Estimated by a model fitted to DFT

hexagonal Ta2AlC(0001)/hexagonal WS2(0001) / ML-predicted r²SCAN+rVV10 (remark: this method failed a lab check: work of separation) / ideal work of separation: 2.19 J/m^2
Pm-3m MgAu(110) on Im-3m Ta(100) / ML-predicted r²SCAN+rVV10 / ideal work of separation: 2.93 J/m^2
Im-3m Fe(110) on P213 CoSi(110) / ML-predicted r²SCAN+rVV10 / ideal work of separation: 3.96 J/m^2
orthorhombic Mo2C(010)/cubic AlP(110) / ML-predicted r²SCAN+rVV10 (remark: this method failed a lab check: work of separation) / ideal work of separation: 2.82 J/m^2
Fm-3m NbN(100) on P-3m1 SrMg2Bi2(10-11) / ML-predicted r²SCAN+rVV10 (remark: this method failed a lab check: work of separation) / ideal work of separation: 0.91 J/m^2
rhombohedral Ni3C(10-14)/cubic Ta3Al2C(100) / ML-predicted r²SCAN+rVV10 / ideal work of separation: 5.1 J/m^2
Ta(110) on SrO(110) (rock salt structure) / ML-predicted r²SCAN+rVV10 (remark: this method failed a lab check: a work of adhesion's change between two substrates) / ideal work of separation: 2.26 J/m^2
Pmmn Ag3Sn(100) on Cmce Ga(111) / ML-predicted r²SCAN+rVV10 / ideal work of separation: 1.49 J/m^2